Estimated by a model fitted to DFT

With ML-HSE06, we obtain for the (V_Hf + Na_i) complex in monoclinic hafnia (remark: shallow levels aren't counted) an E_c − ε(-1/-3) of 3.87 eV.

Calculations on the (S_C + S_C) complex in 4H-silicon carbide with surrogate HSE06 (remark: shallow levels aren't counted) yield an ε(+2/+1) − E_v of 2.72 eV.